Estimates, from a fitted model

ML-estimated workfunction [electron-volts]:
LaYSiPt3 is 3.59
Fe0.23S0.77 (iron sulfide) is 4.98
ZrTe0.75S1.25 is 5.13
intermetallic CrRh is 4.76
intermetallic Co0.8Fe0.2 is 4.65
Zr3Si is 3.58
KGa0.7Sb0.3Te2 is 4.58
Ce0.5Pr0.5B6.2 is 2.48
Sr0.5La0.5B6 is 2.63
Nb0.708Ta0.177B2 is 4.53
intermetallic K0.02Cs0.98 is 1.97
ZrSe0.9S1.1 is 5.31
Cd3Se4 is 5.15
Pd3S2 (palladium sulfide) is 5.29
Bi2CdTe4 is 5.04
GaSnTe (gallium tin telluride) is 4.64
Ru2B is 4.82
ClO2 (chlorine(IV) oxide) is 5.61
Sr1.4Mn2Sm1.6O7 (strontium manganese samarium oxide) is 4.10
TmGaO3 (thulium gallium oxide) is 4.30
Si0.99Sb0.01 is 4.83
Ca5MgS6 (calcium magnesium sulfide) is 3.96
intermetallic Zn3Pd2 is 4.36
Sr2HgS3 (strontium mercury sulfide) is 4.45
InTeCl (indium telluride chloride) is 5.05
CsFeBi3Te4Se2 is 4.11
Co2O (cobalt oxide) (No. 224) is 4.70
Zn0.9Sn1.1N2 (zinc tin nitride) (No. 186) is 4.73
Ca0.1La0.9B6 is 2.71
Zn1.57Sn0.43N2 is 4.64
GeH5CI3N2 is 4.93
La0.9In0.1O6.09 is 5.26